Estimates, from a fitted model

For each compound: ML-estimated band gap [eV]; ML-estimated formation enthalpy [eV/at.]; ML-estimated T_m [K]
LiCaInF6: 8.60, -3.36, 1200
InAs0.79Sb0.21: 0.21, -0.25, 1000
Na2NiGe3S8: 2.21, -0.69, 940
Hg3Te1.7Se0.3Cl2: 2.48, -0.52, 740
Ni0.02Si0.98 (space group Fd-3m, no. 227): 1.01, -0.04, 1400
BaCa2P2: 2.16, -1.33, 1800
ReOSe (space group P-1, no. 2): 1.00, -0.94, 1700
K3Co3Ge7S20: 2.37, -0.69, 1000
Tl0.85K0.15Pb2Br5: 3.22, -1.00, 670
Eu2Ga4O9: 3.06, -2.69, 1900
Ce0.03Y0.97SbPd: 0.24, -1.21, 1700
Li2ZnGeTe4: 1.00, -0.59, 910
MoSe1.7Te0.3: 1.45, -0.69, 1500
NaBi3F10: 4.64, -2.48, 890
Cu2CdSi0.38Ge0.62S4: 2.18, -0.56, 1300
GaAs0.85Sb0.15: 1.03, -0.37, 1300
CsIn0.8Al0.2Te3O8: 3.85, -1.49, 1100
Cr2As2O11: 2.08, -1.42, 740
Al0.34Y1.52In0.14O2.7S0.3 (space group C2/m, no. 12): 4.33, -3.61, 2200
Cs2Cd0.6Hg5.4S7: 1.72, -0.57, 980
Tm0.92Tb0.08N: 1.80, -2.01, 2900
Tb2Gd4Tl2Cl2O9: 3.65, -3.14, 1900
Lu0.7Er0.3VO4: 3.65, -3.14, 2000
La2.5Ca0.5Te4: 1.04, -1.82, 1800
Ga0.9In0.1As0.173Sb0.827: 0.62, -0.22, 970
Cs1.2K1.8BAs2: 1.93, -0.48, 850
KSbTe2: 0.50, -0.56, 910
Pb2Zr4O9F2: 3.79, -3.18, 1900
K3Y3Mg3Ge2Se11: 2.14, -1.49, 1300
VOsS: 0.43, -0.54, 1900
Pb3MgTa2O9: 3.68, -2.37, 1600
YTa2NO5: 2.54, -3.02, 2100